Estimated by a model fitted to DFT

ML-r2SCAN+rVV10 gives a C15 PrPt2(100)/Co2Si-type Ni2Ge(001) stack an interface separation energy of 3.39 J m-2. ML-r2SCAN+rVV10 gives Fm-3m Rh(111) on Fm-3m HfN(100) an interface separation energy of 4.02 J m-2.